Values estimated by a neural network for known or invented materials

When interstitial Hg in HgV2O6 (space group P-1) (in the growth that favours it most) is calculated with ML-r²SCAN with HSE06 band edges (remark: further charges may be stable), the defect formation enthalpy with the Fermi energy at midgap is 1.62 eV.